Surrogate-model predictions

Q: What does ML-r2SCAN+rVV10 give for a Ti₃AlN (110)/tantalum phosphide (001) junction?
A: The ideal work of separation is 4.96 J/m2.

Q: What does ML-r2SCAN+rVV10 give for a PrPt₂ (100)/HfMo₂ (110) junction?
A: The ideal work of separation is 4.09 J/m2.

Task: estimate the ML-r2SCAN+rVV10 result for a tetrairon nitride (111)/zirconium digermanide (010) junction.
Answer: ideal work of separation 3.84 J/m2

Task: estimate the ML-r2SCAN+rVV10 result for a praseodymium hexaboride (111)/monoclinic molybdenum dioxide (100) junction.
Answer: ideal work of separation 1.83 J/m2

Task: estimate the ML-r2SCAN+rVV10 result for a Zr₂Se (100)/SrIn₂P₂ (0001) junction (remark: this method failed a lab check: work of separation).
Answer: ideal work of separation 1.51 J/m2

Task: estimate the ML-r2SCAN+rVV10 result for Pm-3m TmAu(110) on I4/mmm CsAuCl3(001) (remark: this method failed a lab check: work of separation).
Answer: ideal work of separation 1.15 J/m2

Q: What does ML-r2SCAN+rVV10 give for palladium (001) in contact with molybdenum disilicide (001) (molybdenum disilicide type) (remark: this method has passed no lab check, and failed one on pairs that react)?
A: The ideal work of separation is 4.85 J/m2.

Q: What does ML-r2SCAN+rVV10 give for a Pd₄Se (001)/VTc (110) junction?
A: The ideal work of separation is 4.51 J/m2.

Q: What does ML-r2SCAN+rVV10 give for a boron suboxide (101̄1)/barium carbonate (100) junction?
A: The ideal work of separation is 1.61 J/m2.

Task: estimate the ML-r2SCAN+rVV10 result for a TiRu (110)/dimolybdenum carbide (101) junction.
Answer: ideal work of separation 4.5 J/m2

Q: What does ML-r2SCAN+rVV10 give for tungsten (110) in contact with platinum silicide (011) (MnP type) (remark: this method has passed no lab check, and failed one on pairs that react)?
A: The ideal work of separation is 3.83 J/m2.

Q: What does ML-r2SCAN+rVV10 give for a KErTe₂ (101̄1)/SrMg₂As₂ (101̄1) junction?
A: The ideal work of separation is 0.53 J/m2.

Q: What does ML-r2SCAN+rVV10 give for I4/mcm CuAl2(101) on I-42m Cu2CdGeTe4(103) (remark: this method failed a lab check: work of separation)?
A: The ideal work of separation is 1.4 J/m2.

Task: estimate the ML-r2SCAN+rVV10 result for P-421c Pd4S(110) on Pm-3m VTc(111).
Answer: ideal work of separation 4.54 J/m2

Task: estimate the ML-r2SCAN+rVV10 result for a nickel antimonide (101̄1)/nickel monosilicide (111) junction.
Answer: ideal work of separation 2.98 J/m2

Task: estimate the ML-r2SCAN+rVV10 result for a V₆C₅ (0001)/bismuth telluride (0001) junction (remark: this method failed a lab check: work of separation).
Answer: ideal work of separation 1.14 J/m2